Estimates for ideal, clean interfaces

TaSb₂(201̄) on Zr₂Ni(211) by ML-predicted r2SCAN+rVV10 → work of separation 2.7 J/m²
Ra(100) on NdAlO₃(101̄4) by ML-predicted r2SCAN+rVV10 (remark: this method failed a lab check: work of separation) → work of separation 0.9 J/m²
Ti₃Al(101̄0) on PtCoO₂(011̄2) by ML-predicted r2SCAN+rVV10 → work of separation 4.2 J/m²
Fm-3m HfN(100) on Fm-3m Rh(111) by ML-predicted r2SCAN+rVV10 → work of separation 4 J/m²
Cu(111) on PbSe(100) by ML-predicted r2SCAN+rVV10 (remark: this method failed a lab check: work of separation) → work of separation 1.3 J/m²
Pnnm Pd2B(010) on I4/mmm TiH2(101) by ML-predicted r2SCAN+rVV10 → work of separation 2.2 J/m²
YOF(0001) on ZnF₂(100) by ML-predicted r2SCAN+rVV10 → work of separation 0.8 J/m²
Ti₆Ge₅(011) on Pt₂Si(100) by ML-predicted r2SCAN+rVV10 → work of separation 3.4 J/m²
Tc(101̄1) on MoN(112̄0) by ML-predicted r2SCAN+rVV10 → work of separation 4.9 J/m²
Cmcm MgTi2O5(110) on R-3c Ga2O3(01-12) by ML-predicted r2SCAN+rVV10 → work of separation 1.5 J/m²
Rh(100) on SmRh(100) by ML-predicted r2SCAN+rVV10 → work of separation 4.6 J/m²
Cmcm BaPd(010) on F-43m YPtSb(110) by ML-predicted r2SCAN+rVV10 (remark: this method failed a lab check: work of separation) → work of separation 1.3 J/m²